A fitted model's guesses (not calculations)

Q: What does ML-HSE06 give for a (3-1-21)-oriented Nb6Y6Ca2HO20 surface in R-3 (from the bulk band edges)?
A: The E_vac − E_VBM is 3.57 eV.